Estimates for ideal, clean interfaces

K3As(0001) (P63/mmc) on a SnF4(001) (I4/mmm) substrate was studied in ML-r2SCAN+rVV10, where its work of separation equals 1.42 J m⁻².
Within ML-r2SCAN+rVV10, HfC(100) (Fm-3m) on an Y4C5(010) (Pbam) substrate is found to have a work of separation of 1.87 J m⁻².
Within ML-r2SCAN+rVV10, Fm-3m PtIn2(110) on Pm-3m VRh3(110) is found to have a work of separation of 3.44 J m⁻².
Within ML-r2SCAN+rVV10, R-3m NiBr2(0001) on I-42d AgGaTe2(101) is found to have a work of separation of 0.22 J m⁻².
PdSb2(111) (Pa-3) on a ZrMo2(111) (Fd-3m) substrate was studied in ML-r2SCAN+rVV10, where its work of separation equals 4.06 J m⁻².
Within ML-r2SCAN+rVV10, CuInTe2(001) (I-42d) on a MgF2(100) (P42/mnm) substrate is found to have a work of separation of 0.26 J m⁻².
Within ML-r2SCAN+rVV10, Cmcm NbB(111) on P-6m2 ZrTe(10-11) is found to have a work of separation of 3.16 J m⁻².
Within ML-r2SCAN+rVV10, Fd-3m Ge(110) on Fd-3m La2Zr2O7(110) is found to have a work of separation of 0.9 J m⁻².
Within ML-r2SCAN+rVV10, Y(0001) on a diamond-structured C(111) substrate (remark: this method failed its lab check) is found to have a work of separation of 2.31 J m⁻².
Ti5Si4(100) (P41212) on a BaNiF6(11-20) (R-3m) substrate was studied in ML-r2SCAN+rVV10 (remark: this method failed a lab check: work of separation), where its work of separation equals 4.2 J m⁻².
Within ML-r2SCAN+rVV10, ThN(100) (Fm-3m) on an Au(100) (Fm-3m) substrate is found to have a work of separation of 2.64 J m⁻².
Within ML-r2SCAN+rVV10, TaNi2(112) (I4/mmm) on a BaSiO3(001) (P212121) substrate (remark: this method failed a lab check: work of separation) is found to have a work of separation of 1.84 J m⁻².